{"formula": "LaCu₂/GaN (0001̄) contact", "xc": "ML-r2SCAN with HSE06 band edges", "remark": "this method failed a lab check", "Φ_Bn [eV]": 1.0}
{"formula": "Fe6Si2S", "sg": "P-62m", "xc": "ML-r2SCAN", "elastic shear modulus [GPa]": 74}
{"formula": "InTi₄N₂S(101̄1) surface", "sg": "P6̄m2, hexagonal", "xc": "ML-r2SCAN", "surface energy γ [J/m2]": 1.6}
{"formula": "Ca2Mg2Co8Sn5B", "sg": "P3m1", "xc": "ML-r2SCAN", "E_f [eV atom⁻¹]": -0.1}
{"formula": "CuZn₂WO₆(011̄) surface", "sg": "P1, triclinic", "xc": "ML-r2SCAN", "surface energy γ [J/m2]": 0.9}
{"formula": "TaN (101̄0) (P6̄2m) deposited on pyrochlore Ca₂Nb₂O₇ (110)", "xc": "ML-r2SCAN+rVV10 with HSE06 band edges", "remark": "this method failed a lab check", "Φ_Bn [eV]": 0.4}
{"formula": "germanium-tellurium glass (68 at.% Ge and 32 at.% Te)", "xc": "ML-r2SCAN+rVV10", "remark": "a learned potential made the glass", "material density [g/cm³]": 5.4}
{"formula": "BaSr₃Li₂₄Ca₁₂P₈N₃₂", "sg": "P1̄, triclinic", "xc": "ML-r2SCAN", "Tr(κ_L)/3 of the isotopically pure material at 300 K (BTE, r2SCAN functional) [W/mK]": 2.7}
{"formula": "In0.3125Ga0.6875N/In0.125Al0.875N on AlN(0001)", "xc": "ML-HSE06 + spin-orbit coupling", "remark": "this method failed a lab check", "VBO (first layer − the second layer) [eV]": 0.9}
{"formula": "GaSb/CdTe heterostructure (substrate: AlAs₀.₃₇₅Sb₀.₆₂₅(001))", "xc": "ML-HSE06 + spin-orbit coupling", "remark": "this method failed a lab check", "VBO (first layer − the second layer) [eV]": 0.5}
{"formula": "CaAgF₄", "sg": "I4₁/a, tetragonal", "xc": "ML-r2SCAN", "bulk elastic modulus [GPa]": 75}
{"formula": "C8H11N4NaO8", "sg": "P-1", "xc": "ML-r2SCAN+rVV10", "m_h [mₑ]": 12}
{"formula": "amorphous Si38B33Ge25Ti4 oxide", "xc": "ML-r2SCAN", "remark": "a learned potential made the glass", "ε_s": 4.3}
{"formula": "amorphous Al77Ba23 oxide", "xc": "ML-r2SCAN", "remark": "a learned potential made the glass", "ε_s": 10}
{"formula": "Na₃Cu₃Te₂S₆(310) surface", "sg": "I4̄3m, cubic", "xc": "ML-r2SCAN", "valence band maximum below the vacuum level [eV]": 4.7}
{"formula": "Sn5P6", "sg": "R-3m", "xc": "ML-PBEsol", "predicted band-gap energy [eV]": 0.0}
{"formula": "YNiGe3", "sg": "I4mm", "xc": "ML-r2SCAN", "elastic shear modulus [GPa]": 39}
{"formula": "Sc₃CoC₄/3C-SiC (110) contact", "xc": "ML-r2SCAN", "interfacial energy per unit area (γ_int) [J/m2]": 1.9}
{"formula": "K0.5Ag0.5NbO3/PbHf0.75Sn0.25O3 on KTaO3(001)", "xc": "an ML model of a dielectric-dependent hybrid + spin-orbit coupling", "remark": "this method failed a lab check", "CBO (second layer − the first layer) [eV]": 0.8}
{"formula": "BaPdIn", "sg": "Pbcm", "case": "(011) surface", "xc": "ML-r2SCAN", "electron work function [eV]": 2.3}
{"formula": "Zr₂₆.₉La₄.₄Si₂.₇O₆₅.₉ glass", "xc": "ML-r2SCAN", "remark": "a learned potential made the glass", "ε_s": 22}
{"formula": "amorphous Fe67Zr17Sc16", "xc": "ML-r2SCAN", "remark": "a learned potential made the glass", "formation energy relative to the pure elements [eV atom⁻¹]": 0.1}
{"formula": "ZnSiAs₂", "sg": "I4̄2d, tetragonal", "case": "antisite As on the Si sublattice (AsSi), at the allowed chemical potentials that minimize its formation energy", "xc": "ML-r2SCAN with HSE06 band edges", "remark": "further charges may be stable", "formation energy for E_F in the middle of the band gap [eV]": 0.9}
{"formula": "In₀.₅Al₀.₁₂₅Ga₀.₃₇₅As/Al₀.₅Ga₀.₅As₀.₂₅Sb₀.₇₅ heterostructure (substrate: InP(001))", "xc": "ML-HSE06 + spin-orbit coupling", "remark": "this method failed a lab check", "CBO (second layer − the first layer) [eV]": 0.9}